# Predictions of a model fitted to DFT

At the ML-r²SCAN+rVV10 level, a CuAu(101)/N-terminated tungsten carbide-type TaN(10−12) stack (remark: this method failed a lab check) shows a work of separation of 1.57 J/m².

At the ML-r²SCAN+rVV10 level, a Pd(001)/VSi2(0001) stack (remark: this method failed a lab check) shows a work of separation of 4.58 J/m².

According to ML-r²SCAN+rVV10, a Pt3Sn(111)/WSi2(110) stack (remark: this method failed a lab check) has a work of separation of 3.58 J/m².

According to ML-r²SCAN+rVV10, a Ba(110)/Ni2Si(210) stack (remark: this method failed a lab check) has a work of separation of 2.17 J/m².

According to ML-r²SCAN+rVV10, a Rh(111)/LaAlO3(10−14) stack (remark: this method failed a lab check) has a work of separation of 1.49 J/m².

At the ML-r²SCAN+rVV10 level, a Cr(110)/TiB(210) stack (remark: this method failed a lab check) shows a work of separation of 4.21 J/m².

At the ML-r²SCAN+rVV10 level, Pd(001) on TiSi2(111) (C49 structure) (remark: this method failed a lab check) shows a work of separation of 4.33 J/m².

At the ML-r²SCAN+rVV10 level, a Pt3Sn(111)/Mo2N(001) stack (remark: this method failed a lab check) shows a work of separation of 3.29 J/m².

According to ML-r²SCAN+rVV10, an Ir(001)/K-terminated KMgF3(001) stack (remark: this method failed a lab check) has a work of separation of 0.37 J/m².

According to ML-r²SCAN+rVV10, Cr(110) on SiC(110) (zinc blende structure) (remark: this method failed a lab check) has a work of separation of 3.90 J/m².

At the ML-r²SCAN+rVV10 level, Mg(0001) on TiO2(001) (anatase structure) (remark: this method failed a lab check) shows a work of separation of 1.40 J/m².

According to ML-r²SCAN+rVV10, a CuPd(110)/BaO(110) stack (remark: this method failed a lab check) has a work of separation of 1.30 J/m².

According to ML-r²SCAN+rVV10, Ca(111) on KCl(110) (rock salt structure) (remark: this method failed a lab check) has a work of separation of 0.35 J/m².

At the ML-r²SCAN+rVV10 level, a Pd(001)/HfC(110) stack (remark: this method failed a lab check) shows a work of separation of 4.62 J/m².

At the ML-r²SCAN+rVV10 level, an Ir(001)/CaTiO3(001) stack (remark: this method failed a lab check) shows a work of separation of 1.54 J/m².

At the ML-r²SCAN+rVV10 level, a W(110)/C-terminated MoC(0001) stack (remark: this method failed a lab check) shows a work of separation of 6.59 J/m².

At the ML-r²SCAN+rVV10 level, a Pb(111)/ZrSi2(001) stack (remark: this method failed a lab check) shows a work of separation of 1.20 J/m².

At the ML-r²SCAN+rVV10 level, a Li(110)/baddeleyite-type ZrO2(−111) stack (remark: this method failed a lab check) shows a work of separation of 1.30 J/m².

At the ML-r²SCAN+rVV10 level, a Sb(0001)/VN(110) stack (remark: this method failed a lab check) shows a work of separation of 1.16 J/m².

At the ML-r²SCAN+rVV10 level, a Be(0001)/tetragonal zirconia-type ZrO2(101) stack (remark: this method failed a lab check) shows a work of separation of 1.09 J/m².

At the ML-r²SCAN+rVV10 level, a Sn(100)/W-terminated W2B(001) stack (remark: this method failed a lab check) shows a work of separation of 3.17 J/m².

According to ML-r²SCAN+rVV10, a Bi(0001)/Pd2Si(11−21) stack (remark: this method failed a lab check) has a work of separation of 1.12 J/m².

According to ML-r²SCAN+rVV10, a Sn(100)/CoO-terminated PtCoO2(01−11) stack (remark: this method failed a lab check) has a work of separation of 1.86 J/m².

According to ML-r²SCAN+rVV10, a Pt3Sn(111)/C-terminated WC(0001) stack (remark: this method failed a lab check) has a work of separation of 3.85 J/m².